tetragonal Tl2TeS4 in I4/m, (310) face / ML-r2SCAN / surface energy 0.17 J/m²
triclinic ordered Mg0.125Zn0.875InNS in P1, (111) face / ML-r2SCAN / surface energy 0.98 J/m²
tetragonal MoNb2 in I4/mmm, (103) face / ML-r2SCAN+rVV10 / surface energy 2.83 J/m²
YScO3 in R-3, (11-20) surface / ML-r2SCAN / surface energy 1.37 J/m²
Ni2ZnB in P63/mmc, (0001) surface / ML-r2SCAN / surface energy 1.79 J/m²
monoclinic La2CdPtO6 in P21/c, (102) face / ML-r2SCAN / surface energy 1.39 J/m²
BaCaMgTe3 in Pnma, (001) surface / ML-r2SCAN / surface energy 0.41 J/m²
tetragonal Hf2Pd2InSb in I-42d, (102) face / ML-r2SCAN / surface energy 1.70 J/m²
monoclinic Ba2MoO3F4 in Cc, (110) face / ML-r2SCAN / surface energy 0.48 J/m²
orthorhombic Ba3Pa16O23 in Cmmm, (010) face / ML-r2SCAN / surface energy 0.91 J/m²
tetragonal Na2CdOF2 in P4/nmm, (001) face / ML-r2SCAN+rVV10 / surface energy 0.45 J/m²
MgAgAs-type YAuPb, (110) face / ML-r2SCAN+rVV10 / surface energy 1.35 J/m²
tetragonal Ga5Co5Cu12Si3W in P4/mmm, (102) face / ML-r2SCAN+rVV10 / surface energy 1.87 J/m²
orthorhombic LuNiGa in Pnma, (301) face / ML-r2SCAN+rVV10 / surface energy 1.77 J/m²
orthorhombic Ca2Zn3Sn6 in Cmcm, (021) face / ML-r2SCAN / surface energy 0.60 J/m²
tetragonal bismuth antimonate (BiSbO4) in I41/a, (101) face / ML-r2SCAN / surface energy 0.70 J/m²